Estimated by a model fitted to DFT

A-type La2O3, Zn–Sr defect pair (Zn_La–Sr_La)
functional: ML-predicted HSE06
remark: shallow levels aren't counted
ε(-/2-) − Ev: 1.05 eV

4H-SiC (P63mc), Cr on C's site next to vanadium (V, which isn't a vacancy) on Si's site
functional: ML-HSE06
remark: shallow levels aren't counted
ε(+/0) − Ev: 1.81 eV

monoclinic HfO2 (P21/c), Na–W defect pair (Na_i–W_Hf)
functional: ML-predicted HSE06
remark: shallow levels aren't counted
ε(2-/3-) − Ev: 5.55 eV

low quartz (SiO2), N–Ge defect pair (N_i–Ge_Si)
functional: ML-predicted HSE06
remark: shallow levels aren't counted
ε(+/0) − Ev: 2.61 eV

HfZrO4 (Pc), Fe on Hf's site next to In on Hf's site, an ordered alloy
functional: ML-HSE06
remark: shallow levels aren't counted
ε(-/2-) − Ev: 1.29 eV

alpha-Al2O3, Fe–Fe defect pair (Fe_i–Fe_Al)
functional: ML-estimated HSE06
remark: shallow levels aren't counted
ε(-/2-) − Ev: 7.5 eV

monoclinic ZrO2, Co–Mg defect pair (Co_i–Mg_Zr)
functional: ML-predicted HSE06
remark: shallow levels aren't counted
ε(-/2-) − Ev: 4.35 eV